Estimates, from a fitted model

For each compound: ML-estimated forbidden gap [eV]; ML-estimated bulk modulus B [GPa]; ML-estimated dielectric constant; ML-estimated thermal conductivity [W m⁻¹ K⁻¹]
Lu0.08Tm0.92LaO3 (No. 62), 5.6 150 27 2.13
Zn4.85Ca0.15Te3Se2, 2.2 57 10 3.33
GdH2.61F0.29, 2.9 73 14 3.88
P1.92Sb0.08, 0.57 25.6 14 9.5
CaHf0.95Zr0.05N2, 2.0 174 70 7.0
FeSmSe3, 0.58 67 22 1.16
WGd6O12, 3.8 147 21 2.04
CaZnSbF, 1.1 55 19 1.93
Gd4AlSbS9 (Aea2), 2.4 64 19 0.76
CsFeBr2.76Cl0.24, 2.8 16.5 6.9 0.62
I6Rb2Se0.8Te0.2, 1.3 13.8 10 0.385
TmClS, 3.9 30.7 10 3.57
Li2In2SiO6, 4.6 107 10 4.69
CrTe6Br3 (No. 167), 0.66 20.8 20 0.77
Rb2HgSb4Se8, 1.5 22.0 32 0.465
LiBe0.08Zn0.92As, 1.6 58 14 3.83